Q: What does ML-DFT (r2SCAN) give for a neutral Y monovacancy in Pt₂Ti₂Y (I4/mmm, no. 139) (yttrium-rich environment)?
A: The defect formation energy is 3.70 eV.

Task: estimate the ML-DFT (r2SCAN) result for a neutral N monovacancy in Cu₄ZnBa₇N₈ (I4/mmm, no. 139) (nitrogen-rich environment).
Answer: defect formation energy 0.10 eV